A fitted model's guesses for known or invented materials (not first-principles results).

amorphous As46Te9Se45
functional: ML-r2SCAN+rVV10
remark: a learned potential made the glass
E: 16.2 GPa

Hf₀.₆₂Al₀.₂₇Sr₀.₁₁OxNy glass (N/(N+O) = 0.15)
functional: ML-r²SCAN
remark: a learned potential made the glass
static k value: 16.5